# Learned estimates of DFT results for possibly hypothetical materials

Sn(110) deposited on GeSb2Te4(0001)
functional: ML-r²SCAN+rVV10
remark: this method failed a lab check
W_sep: 0.42 J/m2

I41/amd Mo2N(100) on Fm-3m Co2MnGa(110), fit 3
functional: ML-r²SCAN+rVV10
remark: this method failed a lab check
W_sep: 3.72 J/m2

Fm-3m HfO2(111) on I-4 InPS4(100)
functional: ML-r²SCAN+rVV10
remark: this method failed a lab check
W_sep: 0.39 J/m2

Im-3m Na(110) on Fm-3m ZrN(100)
functional: ML-r²SCAN+rVV10
remark: this method failed a lab check
W_sep: 0.63 J/m2

Hf3Ge2(111) deposited on WC(10-10)
functional: ML-r²SCAN+rVV10
remark: this method failed a lab check
W_sep: 4.41 J/m2

Mg3P2(110) deposited on TiN(100)
functional: ML-r²SCAN+rVV10
remark: this method failed a lab check
W_sep: 0.90 J/m2

AlInAs2(100) [zincblende (110)] deposited on NbFeSb(110)
functional: ML-r²SCAN+rVV10
remark: this method failed a lab check
W_sep: 2.57 J/m2

P63mc CdSe(10-10) on I4122 CdAs2(110)
functional: ML-r²SCAN+rVV10
remark: this method failed a lab check
W_sep: 0.60 J/m2

Sn(101) deposited on CaMg2Bi2(0001)
functional: ML-r²SCAN+rVV10
remark: this method failed a lab check
W_sep: 0.78 J/m2

As(0001) deposited on V(110), coincidence cell 2
functional: ML-r²SCAN+rVV10
remark: this method failed a lab check
W_sep: 2.59 J/m2

Au(110) deposited on KLuS2(0001)
functional: ML-r²SCAN+rVV10
remark: this method failed a lab check
W_sep: 0.52 J/m2

I4/mmm Ca4Bi2O(001) on C2/m Lu2Si2O7(010)
functional: ML-r²SCAN+rVV10
remark: this method failed a lab check
W_sep: 1.36 J/m2

TiSi2(010) [Fddd] deposited on TiCoSb(110)
functional: ML-r²SCAN+rVV10
remark: this method failed a lab check
W_sep: 2.84 J/m2

I-42m Cu2CdSnTe4(101) on R-3 Ba2BiSbO6(0001)
functional: ML-r²SCAN+rVV10
remark: this method failed a lab check
W_sep: 0.62 J/m2

RbLaS2(0001) deposited on MgTiO3(01-12), coincidence cell 2
functional: ML-r²SCAN+rVV10
remark: this method failed a lab check
W_sep: 0.19 J/m2

HoRh(100) deposited on BaMg2As2(10-11)
functional: ML-r²SCAN+rVV10
remark: this method failed a lab check
W_sep: 1.95 J/m2